Formula, Space group, System, Theory, Remark, Result
Cd(101̄0)/ML HfS₂, -, -, ML-r²SCAN+rVV10 with HSE06 band edges, this method failed a lab check, n-type barrier height 0.25 eV
monoclinic K₂UTeO₇, P2₁/c, -, ML-DFT (r2SCAN), -, valence-band hole effective mass 6.9 m_e
In0.9375Ga0.0625As0.9375Sb0.0625/AlSb on InAs0.5625P0.4375(001), -, -, ML-HSE06+SOC, this method failed a lab check, hole barrier from the first layer into the second layer -0.20 eV
triclinic Cu₂HgSnTe₂S₂, P1, -, ML-r²SCAN+rVV10, -, enthalpy of formation -0.24 eV atom⁻¹
monoclinic Pd(NO₃)₂, P2₁/c, Gd_Pd defect, ML-hybrid DFT (HSE06), further charges may be stable; 4f levels left out, (0/+) charge transition level above the VBM 2.02 eV
orthorhombic CoNb₂O₆(101) surface, Pnnm, -, ML-DFT (r2SCAN), -, surface energy per unit area 0.94 J m⁻²
hexagonal TiV₆Cu₆, P6/mmm, -, ML-DFT (r2SCAN), -, bulk elastic modulus 165 GPa
monoclinic ordered BaZn₀.₅Cd₀.₅SiO₄, Cc, "v_Ba defect, at the defect's most favorable μ limit", ML-r²SCAN with HSE06 band edges, further charges may be stable, midgap formation energy 1.82 eV
rhombohedral BaTl₂Zn₃Te₅, R3̄m, -, ML-DFT (r2SCAN), -, valence-band hole effective mass 0.48 m_e
triclinic MnC₄O₄F₆, P1̄, -, ML-r²SCAN+U+rVV10, -, G 7.8 GPa
fcc Cu(111)/orthorhombic BaBr₂(001) interface, -, -, ML-r²SCAN+rVV10 with HSE06 band edges, this method failed a lab check, n-type barrier height 2.11 eV
Im-3m Fe(110) on F-43m InP(110), -, -, ML-r²SCAN+rVV10, this method failed a lab check, work of separation 2.56 J m⁻²